{"formula": "ScZrAu6", "sg": "No. 25", "xc": "ML-DFT-r2SCAN", "reflectance at the dip [%]": 40}
{"formula": "Sc2ZnGa3", "sg": "No. 69", "xc": "ML-DFT-r2SCAN", "reflectance at the dip [%]": 47}
{"formula": "Pr7Zn3Co2Sb11", "sg": "No. 194", "xc": "ML-r2SCAN+rVV10", "reflectance at the dip [%]": 43}
{"formula": "MgPt3Zn2", "sg": "No. 123", "xc": "ML-DFT-r2SCAN", "reflectance at the dip [%]": 50}
{"formula": "BaCuGaSi2", "sg": "I-4m2", "xc": "ML-DFT-r2SCAN", "reflectance at the dip [%]": 49}
{"formula": "YZn2AlGe", "sg": "No. 129", "xc": "ML-DFT-r2SCAN", "reflectance at the dip [%]": 53}
{"formula": "BaNi2Al", "sg": "P63/mmc", "xc": "ML-DFT-r2SCAN", "reflectance at the dip [%]": 47}
{"formula": "Sc4P2Se", "sg": "No. 166", "xc": "ML-r2SCAN+rVV10", "reflectance at the dip [%]": 25}